Machine-learning estimates, not calculations

With ML-r²SCAN+rVV10, we obtain for tetragonal BaTe2 (100) on top of orthorhombic Sn2S3 (001) a work of separation of 0.38 J/m². Calculations on Pt3Sn (111)/molybdenum disilicide-type MoSi2 (101) with ML-r²SCAN+rVV10 (remark: this method has passed no lab check, and failed one on pairs that react) yield a work of separation of 3.34 J/m². With ML-r²SCAN+rVV10, we obtain for cubic MgS (100) on top of orthorhombic BaGeO3 (001) a work of separation of 0.71 J/m². Calculations on cubic HfC (100) on top of trigonal TiTe2 (0001) with ML-r²SCAN+rVV10 yield a work of separation of 0.77 J/m². With ML-r²SCAN+rVV10, we obtain for A15 Nb3Te (110) on top of cubic TmAu (110) a work of separation of 3 J/m². With ML-r²SCAN+rVV10, we obtain for monoclinic Ni5Ge3 (100) on top of fcc Co (110) a work of separation of 3.93 J/m². Calculations on hexagonal LaZn5 (0001) on top of loellingite FeAs2 (001) with ML-r²SCAN+rVV10 (remark: this method failed a lab check: work of separation) yield a work of separation of 2.31 J/m². With ML-r²SCAN+rVV10, we obtain for cubic YNiBi (110) on top of antifluorite Na2O (110) a work of separation of 1.06 J/m². With ML-r²SCAN+rVV10, we obtain for rock-salt ThSe (100) on top of hexagonal LaSeF (10-14) (remark: this method failed a lab check: work of separation) a work of separation of 1.03 J/m². Calculations on cubic LuMg (100) on top of orthorhombic PtGe (001) with ML-r²SCAN+rVV10 yield a work of separation of 3.45 J/m². Calculations on Sc (0001)/YB-terminated aluminium diboride-type YB2 (11−21) with ML-r²SCAN+rVV10 (remark: this method has passed no lab check, and failed one on pairs that react) yield a work of separation of 3.18 J/m². With ML-r²SCAN+rVV10, we obtain for γ′-Cu3Al (001) on top of fcc Au (110) a work of separation of 3.06 J/m².